Machine-learning estimates, not calculations

ML-estimated HSE06 hybrid DFT predicts that a gallium divacancy in beta-gallium oxide (space group C2/m, no. 12) has a binding energy (positive if they attract) (between neutral defects) of 1.65 eV.
estimated HSE06 hybrid DFT predicts that Re on W's site next to S on Se's site in 2H-WSe2 (space group P63/mmc) (remark: shallow levels aren't counted) has a transition level above valence band (+1/0) of 1 eV.
estimated HSE06 hybrid DFT gives the complex formed by a Be interstitial and Br substituting for P in zinc blende gallium phosphide (remark: shallow levels aren't counted) a transition level above valence band (+4/+2) of 0.12 eV.
ML-predicted HSE06 hybrid DFT predicts that the complex formed by Ta substituting for Ga and As substituting for N in wurtzite gallium nitride (remark: shallow levels aren't counted) has a transition level above valence band (+2/+1) of 2.38 eV.
ML-predicted HSE06 hybrid DFT predicts that the complex formed by a C interstitial and W substituting for In in c-indium oxide has a binding energy (positive if they attract) (W_In(+3) + C_i(0) → W_In–C_i(+3)) of 0.84 eV.
ML-estimated HSE06 hybrid DFT gives the complex formed by a N interstitial and a Zr vacancy in HZO (space group Pc, no. 7) (an ordered alloy) a binding energy (positive if they attract) (v_Zr(0) + N_i(+2) → v_Zr–N_i(+2)) of 3.77 eV.
estimated HSE06 hybrid DFT gives the complex formed by a Ni interstitial and Sn substituting for Hf in ferroelectric orthorhombic hafnium oxide a binding energy (positive if they attract) (Sn_Hf(-2) + Ni_i(-2) → Sn_Hf–Ni_i(-4)) of 0.31 eV.
surrogate HSE06 hybrid DFT predicts that the complex formed by La substituting for C and As substituting for Si in 3C-silicon carbide has a binding energy (positive if they attract) (As_Si(+1) + La_C(-1) → As_Si–La_C(0)) of 1.18 eV.
surrogate HSE06 hybrid DFT gives the complex formed by interstitial O and a Na interstitial in α-quartz silica (space group P3<sub>2</sub>21, no. 154) a binding energy (positive if they attract) (Fermi level at the valence band's top) of -0.89 eV.
ML-HSE06 hybrid DFT predicts that Au on Si's site next to interstitial Cl in diamond cubic Si (space group Fd-3m) has a binding energy (positive if they attract) (Au_Si(0) + Cl_i(+1) → Au_Si–Cl_i(+1)) of 0.85 eV.
estimated HSE06 hybrid DFT gives the complex formed by a Li interstitial and F substituting for Si in zinc blende SiGe (an ordered alloy) (remark: shallow levels aren't counted) a transition level above valence band (0/-1) of 0.99 eV.
estimated HSE06 hybrid DFT gives the complex formed by Zr substituting for La and Si substituting for Al in rhombohedral perovskite lanthanum aluminate (remark: shallow levels aren't counted) a transition level below conduction band (+2/+1) of 0.64 eV.
surrogate HSE06 hybrid DFT gives the complex formed by Si substituting for Mo and Sb substituting for Mo in 2H-molybdenum disulfide (remark: shallow levels aren't counted) a transition level above valence band (-2/-3) of 1.25 eV.
ML-estimated r2SCAN meta-GGA gives S diffusing interstitially in θ-alumina (space group C2/m, no. 12) (+2 charge state) a migration barrier of 0.74 eV.
ML-HSE06 hybrid DFT gives the complex formed by In substituting for W and F substituting for S in 2H-tungsten disulfide (space group P6<sub>3</sub>/mmc, no. 194) a binding energy (positive if they attract) (between neutral defects) of 2.04 eV.
ML-predicted HSE06 hybrid DFT gives the complex formed by a C interstitial and Mo substituting for Si in hafnon (hafnium silicate) (remark: shallow levels aren't counted) a transition level above valence band (-2/-3) of 6.48 eV.
surrogate r2SCAN meta-GGA gives the Mn–vacancy pair moving on the Zn sublattice in zinc blende ZnSe (space group F-43m, no. 216) (-2 charge state) a migration barrier of 1.32 eV.
surrogate r2SCAN meta-GGA predicts that Sn diffusing interstitially in zinc blende ZnTe (space group F-43m, no. 216) (-2 charge state) has a migration barrier of 0.95 eV.
ML-estimated HSE06 hybrid DFT gives C on F's site next to O on F's site in CaF2 (space group Fm-3m) (remark: shallow levels aren't counted) a transition level above valence band (-1/-2) of 6.17 eV.
ML-predicted r2SCAN meta-GGA predicts that Mg diffusing interstitially in tetragonal zirconia (space group P4<sub>2</sub>/nmc, no. 137) (+2 charge state) has a migration barrier of 2.06 eV.
ML-estimated HSE06 hybrid DFT predicts that the complex formed by a vanadium interstitial and C substituting for Be in wurtzite beryllium oxide has a binding energy (positive if they attract) (C_Be(-2) + vanadium_i(0) → C_Be–vanadium_i(-2)) of 5.45 eV.
ML-HSE06 hybrid DFT gives Ta migration by the vacancy mechanism in Ge (space group Fd-3m) (diamond-cubic, on Ge's site, paired with a vacancy of Ge, charge +1) a migration barrier of 1.52 eV.
surrogate HSE06 hybrid DFT gives the complex formed by Nb substituting for Ge and Cd substituting for Ge in alpha-quartz germanium dioxide a binding energy (positive if they attract) (Cd_Ge(-2) + Nb_Ge(+1) → Cd_Ge–Nb_Ge(-1)) of 1.82 eV.
estimated HSE06 hybrid DFT predicts that the complex formed by Zr substituting for Zn and Sn substituting for In in IGZO (space group P2/m, no. 10) (an ordered alloy) has a binding energy (positive if they attract) (Sn_In(+1) + Zr_Zn(+2) → Sn_In–Zr_Zn(+3)) of -0.51 eV.